Machine-learning estimates, not calculations

PtSi(100) on top of Tm(0001) was studied in ML-r2SCAN+rVV10, where its work of separation per unit area equals 4.27 J m-2.

Within ML-r2SCAN+rVV10, TiSi2(001) [Fddd] on top of PbS(111) (remark: this method failed a lab check: work of separation) is found to have a work of separation per unit area of 0.89 J m-2.

MnAs(10-10) on top of KAgO(101) was studied in ML-r2SCAN+rVV10 (remark: this method failed a lab check: work of separation), where its work of separation per unit area equals 0.54 J m-2.

ZnTe(110) on top of GdGaO3(001) was studied in ML-r2SCAN+rVV10, where its work of separation per unit area equals 0.55 J m-2.

La(001)/BeO(11−20) (wurtzite type) was studied in ML-r2SCAN+rVV10 (remark: this method failed a lab check: a work of adhesion's change between two substrates), where its interface separation energy equals 0.86 J m-2.

P63/mmc Lu(10-10) on I4/mmm Ca4Sb2O(001) was studied in ML-r2SCAN+rVV10 (remark: this method failed a lab check: work of separation), where its work of separation per unit area equals 1.18 J m-2.

Within ML-r2SCAN+rVV10, PtSi(101) on top of RbTmO2(0001) (remark: this method failed a lab check: work of separation) is found to have a work of separation per unit area of 0.45 J m-2.

ZrNi3(0001) on top of InS(010) was studied in ML-r2SCAN+rVV10 (remark: this method failed a lab check: work of separation), where its work of separation per unit area equals 2.49 J m-2.

P4/nmm Ta2Se(001) on P63/mmc Pm(0001) was studied in ML-r2SCAN+rVV10, where its work of separation per unit area equals 1.51 J m-2.

tetragonal YSi2(001) on top of BaCu2S2(100) was studied in ML-r2SCAN+rVV10 (remark: this method failed a lab check: work of separation), where its work of separation per unit area equals 2.04 J m-2.

Within ML-r2SCAN+rVV10, CuInO2(01-12) on top of BeO2H2(001) is found to have a work of separation per unit area of 0.82 J m-2.

Within ML-r2SCAN+rVV10, La(001)/TiAl-terminated Ti3AlC(111) (antiperovskite type) (remark: this method has passed no lab check, and failed one on pairs that react) is found to have an interface separation energy of 2.53 J m-2.